Predictions of a model fitted to DFT for possibly hypothetical materials (not calculations)

crystal, theory, unrelaxed work of separation W_sep [J/m^2]
monolayer Bi2Se3 on Pb(111), ML-r²SCAN+rVV10, 0.45
monolayer SnO supported on HfTe2, ML-r²SCAN+rVV10, 0.20
monolayer PbI2 on Hf(0001), ML-r²SCAN+rVV10, 2.65
monolayer PtSe2 supported on Td-WTe2, ML-r²SCAN+rVV10, 0.27